# Neural-network predictions (not first-principles results)

Crystal & Theory & Remark & W_sep [J/m²] \\
\hline
2L-TaMn2Te3 & ML-r2SCAN+rVV10 & this method failed a lab check & 0.333 \\
2L-Nb2GaS2 & ML-r2SCAN+rVV10 & this method failed a lab check & 0.407 \\
2L-ThSe3 & ML-r2SCAN+rVV10 & this method failed a lab check & 0.277 \\
2L-Fe3S4 & ML-r2SCAN+rVV10 & this method failed a lab check & 0.381 \\
bilayer YPS4 & ML-r2SCAN+rVV10 & this method failed a lab check & 0.217 \\
bilayer NbFeSe4 & ML-r2SCAN+rVV10 & this method failed a lab check & 0.356 \\
2L-BiNbS4 & ML-r2SCAN+rVV10 & this method failed a lab check & 0.289 \\
bilayer Mo6AgTe6 & ML-r2SCAN+rVV10 & this method failed a lab check & 0.348 \\
2L-SrI2 & ML-r2SCAN+rVV10 & this method failed a lab check & 0.180 \\
2L-TiSe2 & ML-r2SCAN+rVV10 & this method failed a lab check & 0.329 \\
2L-Nb2PtS6 & ML-r2SCAN+rVV10 & this method failed a lab check & 0.352 \\
2L-MnCl2 & ML-r2SCAN+rVV10 & this method failed a lab check & 0.188 \\
bilayer CaSe & ML-r2SCAN+rVV10 & this method failed a lab check & 0.304 \\
2L-ZrTeS & ML-r2SCAN+rVV10 & this method failed a lab check & 0.283 \\
2L-ZrTe5 & ML-r2SCAN+rVV10 & this method failed a lab check & 0.270 \\
2L-AgCSO3F3 & ML-r2SCAN+rVV10 & this method failed a lab check & 0.147 \\